Task: estimate the ML-r²SCAN+rVV10 with HSE06 band edges result for the Ni(001)/PbWO4(101) interface.
Answer: Schottky barrier to the conduction band 1.86 eV

Q: What does ML-r²SCAN+rVV10 with HSE06 band edges give for the Re(0001)/Y2SiO5(−111) interface?
A: The Schottky barrier to the conduction band is 2.85 eV.

Task: estimate the ML-r²SCAN+rVV10 with HSE06 band edges result for the Pb(001)/SrF2(110) interface.
Answer: Schottky barrier to the conduction band 4.14 eV

Q: What does ML-r²SCAN+rVV10 with HSE06 band edges give for the Cu3Au(111)/LiYF4(112) interface?
A: The Schottky barrier to the conduction band is 4.36 eV.

Task: estimate the ML-r²SCAN+rVV10 with HSE06 band edges result for the Rh(001)/BaO-ended BaTiO3(001) interface.
Answer: Schottky barrier to the conduction band 1.50 eV

Q: What does ML-r²SCAN+rVV10 with HSE06 band edges give for the Al(001)/LiNbO3(11−20) interface?
A: The Schottky barrier to the conduction band is 0.53 eV.

Q: What does ML-r²SCAN+rVV10 with HSE06 band edges give for CuAu(101) on CaMoO4(112) (scheelite structure)?
A: The Schottky barrier to the conduction band is 0.97 eV.

Task: estimate the ML-r²SCAN+rVV10 with HSE06 band edges result for the Pt(001)/YAlO3(001) interface.
Answer: Schottky barrier to the conduction band 4.24 eV

Task: estimate the ML-r²SCAN+rVV10 with HSE06 band edges result for the TiAl(101)/α-cristobalite-type SiO2(001) interface.
Answer: Schottky barrier to the conduction band 2.76 eV

Q: What does ML-r²SCAN+rVV10 with HSE06 band edges give for Ir(001) on ZnF2(100) (rutile structure)?
A: The Schottky barrier to the conduction band is 2.39 eV.

Q: What does ML-r²SCAN+rVV10 with HSE06 band edges give for the Ag(001)/PbWO4(001) interface?
A: The Schottky barrier to the conduction band is 1.09 eV.

Q: What does ML-r²SCAN+rVV10 with HSE06 band edges give for the In(101)/SnO2(110) interface?
A: The Schottky barrier to the conduction band is -0.49 eV.

Task: estimate the ML-r²SCAN+rVV10 with HSE06 band edges result for the Tl(0001)/Ta2O5(110) interface.
Answer: Schottky barrier to the conduction band 1.62 eV

Q: What does ML-r²SCAN+rVV10 with HSE06 band edges give for the Os(0001)/MgO(001) interface?
A: The Schottky barrier to the conduction band is 4.27 eV.

Task: estimate the ML-r²SCAN+rVV10 with HSE06 band edges result for the TiAl(101)/La2SiO5(100) interface.
Answer: Schottky barrier to the conduction band 1.84 eV

Task: estimate the ML-r²SCAN+rVV10 with HSE06 band edges result for the Cu(001)/PbF2(110) interface.
Answer: Schottky barrier to the conduction band 2.27 eV

Task: estimate the ML-r²SCAN+rVV10 with HSE06 band edges result for the K(110)/Y2Si2O7(110) interface.
Answer: Schottky barrier to the conduction band 1.23 eV

Q: What does ML-r²SCAN+rVV10 with HSE06 band edges give for the Ir(001)/LiF(001) interface?
A: The Schottky barrier to the conduction band is 6.67 eV.

Q: What does ML-r²SCAN+rVV10 with HSE06 band edges give for Ag(001) on Li3PO4(110) (lithiophosphate structure)?
A: The Schottky barrier to the conduction band is 4.61 eV.

Q: What does ML-r²SCAN+rVV10 with HSE06 band edges give for the Y(0001)/LaOCl(001) interface?
A: The Schottky barrier to the conduction band is 0.81 eV.

Task: estimate the ML-r²SCAN+rVV10 with HSE06 band edges result for the Ce(111)/Li3PO4(110) interface.
Answer: Schottky barrier to the conduction band 2.97 eV

Task: estimate the ML-r²SCAN+rVV10 with HSE06 band edges result for the Ru(0001)/Mg2SiO4(100) interface.
Answer: Schottky barrier to the conduction band 3.43 eV

Q: What does ML-r²SCAN+rVV10 with HSE06 band edges give for the Pt(111)/LiNbO3(11−20) interface?
A: The Schottky barrier to the conduction band is 1.52 eV.

Q: What does ML-r²SCAN+rVV10 with HSE06 band edges give for K(110) on ZrSiO4(101) (zircon structure)?
A: The Schottky barrier to the conduction band is 1.70 eV.